* glassy In2O3-SnO2-BaO (molar ratio 44.9:31.9:23.2): ML-DFT (r2SCAN) (remark: a learned potential made the glass) static dielectric constant 15
* tetragonal ScZn3GaN4 in #123: ML-DFT (r2SCAN) (remark: without LO-TO splitting) highest-frequency Γ mode without LO–TO splitting 697 1/cm
* tetragonal Mn2RhIr in #139, (001) face: an ML model of the study of adsorption in HSE06+D4 (starting from r²SCAN's structures) E_ads of OH (HSE06+D4) -0.6 eV
* amorphous Si77P12Ti11 oxide: ML-r²SCAN+rVV10 (remark: a learned potential made the glass) mass density 2.3 g cm⁻³
* tetragonal SrTiAgSi2 in #119: ML-DFT (r2SCAN) B_0 79 GPa
* glassy SiO2-K2O-BaO-B2O3 (molar ratio 46.8:21.5:26.6:5.1): ML-r²SCAN+rVV10 (remark: a learned potential made the glass) formation energy -2.8 eV atom⁻¹
* tetragonal Ba7Cl2F12 in #82: ML-DFT (r2SCAN) conduction-band effective mass 0.6 m₀
* monolayer SnSe2 on Al(100): ML-r²SCAN+rVV10 with HSE06 band edges (remark: this method failed a lab check) electron barrier height 0.3 eV
* interface of β-(AlxGa1−x)2O3 (x = 0.375) with β-AlGaO3, strained to β-Al1.5In0.5O3 (−201): an ML model of a dielectric-dependent hybrid + SOC (remark: this method failed a lab check) valence-band edge of β-Al0.75Ga1.25O3 above that of β-AlGaO3 0.1 eV
* Hf3ZrN in Pm: ML-DFT (r2SCAN) room-temperature resistivity 60 micro-ohm cm
* monoclinic C11H8Cl2Ti2OZn in #15: ML-r²SCAN+rVV10 estimated energy gap 2.1 eV
* gamma-SrRh2As2, (101) face: ML-DFT (r2SCAN) E_vac − E_F 4.3 eV
* tetragonal CdSiAs2(110)/α-CaF2(111): ML-r²SCAN+rVV10 (remark: this method failed a lab check) ideal work of separation 0.4 J/m²
* Al in Fm-3m, dilute Cr solute: ML-DFT (r2SCAN) enthalpy of solution from the pure element -0.4 eV
* cubic Ca in #229, single rhodium impurity atom: ML-DFT (r2SCAN) enthalpy of solution from the pure element -0.3 eV
* cubic Y5Zr3Mn3Ru4Rh3 in #216: ML-DFT (r2SCAN) B_0 124 GPa